1. trigonal CsTlSe (P3m1, #156): ML-r2SCAN+rVV10 hole mass 1.20 m_e
2. monoclinic As₄O₅ (C2/m, #12): ML-r2SCAN+rVV10 energy of formation -1.16 eV/atom
3. trigonal Mg₃SbN(01-11) (P-3m1, #164): ML-DFT-r2SCAN surface energy 0.78 J/m2
4. InₓGa₁₋ₓAs (x = 0.5625)/InₓAl₁₋ₓAs (x = 0.6875) heterostructure on GaAs(001): ML-HSE06+SOC (remark: this method failed a lab check) electron barrier from the first layer into the second 0.27 eV